Compound; Symmetry; Functional; Hole mass [m_e]
BaCu2(SO4)2·H2O; P212121; ML-r2SCAN; 17
Al2Na2Te3O; P-42_1c; ML-r2SCAN; 0.8